formula & symmetry & system & method & remark & result \\
\hline
CaTi3N4 & R-3m & - & ML-r2SCAN & - & elastic shear modulus 175 GPa \\
tetragonal Nb3Ru4Ir & I4/mmm & - & ML-r2SCAN & - & plasma energy 4.0 eV \\
monoclinic Mg4Ti5SnO16 & Cm & temperature: 300 & ML-r²SCAN+rVV10 & - & isotropic average of the lattice thermal conductivity tensor at room temperature without isotopic disorder (phonon Boltzmann equation, r2SCAN meta-GGA) 6 W m⁻¹ K⁻¹ \\
Au (111) contact to InGaN2 (100) [wurtzite (11-20)] & - & - & ML-r²SCAN+rVV10 with HSE06 band edges & this method failed a lab check & Schottky barrier to the conduction band 0.4 eV \\
triclinic Sr5Sc2B2O10F2 & P-1 & (001) surface plane, from the bulk band edges & ML-r2SCAN & - & ionisation energy 5.1 eV \\
Nb2Se3 (10-1) grown on Fe3Al2Si3 (001) & - & - & ML-r²SCAN+rVV10 & this method failed a lab check & work of separation (WoS) 1.3 J m⁻² \\
trigonal SrTlAg2F8 & P-31c & - & ML-r2SCAN & - & bulk elastic modulus 59 GPa \\
tetragonal AgCuHgSiS4 & I-4 & Al incorporated on the Si sublattice, Δμ at the growth limit of lowest defect ΔH_f & ML-r²SCAN with HSE06 band edges & further charges may be stable & ΔH_f (E_F = E_VBM + E_g/2) 0.6 eV \\